Approximate values: calculated results with some random noise added.

The approximate r²SCAN functional places the segregation energy (from the interior of Si) for Al incorporated on Ge or Si sites at the boundary between the Ge layer and the underlying Si(110) (0.8×10¹⁴ per cm²) at about -0.54 eV.
Turning to Mg substituting for Al or In at the In0.5Al0.5As/InP(001) interface (0.72×10¹⁴ per cm²), the approximate r²SCAN segregation energy (from the interior of InP) amounts to about -0.1 eV.
The segregation energy (from the interior of Ge) obtained with approximate HSE06 for Zn_Ge or Zn_Si at the Si0.5Ge0.5/Ge(001) heterointerface (1.55×10¹⁴ per cm²) (remark: the alloy is an ordered stand-in) is about 0.08 eV.
Q: What is the approximate r²SCAN segregation energy (from the interior of InP) for Sc in place of Ga or In at the interface of In0.5Ga0.5As on InP(001) (0.72×10¹⁴ per cm²)? A: about -0.03 eV.
Within approximate r²SCAN, the segregation energy (from the interior of In0.5Ga0.5P) for substitutional S on the P site at the In0.5Al0.5P/In0.5Ga0.5P(001) interface (1.55×10¹⁴ per cm²) comes to about 0.01 eV.
With exchange and correlation described by approximate HSE06, the segregation energy (from the interior of Si0.5Ge0.5) for the Na interstitial at the interface between Si0.5Ge0.5 and the Si(110) substrate (1.19×10¹⁴ per cm²) (remark: the alloy is an ordered stand-in) is about 0.05 eV.
The short answer is that the approximate HSE06 segregation energy (from the interior of InP) for Si substituting for Al or In at the In0.5Al0.5As/InP(001) interface (1.43×10¹⁴ per cm²) is about 0.0 eV.
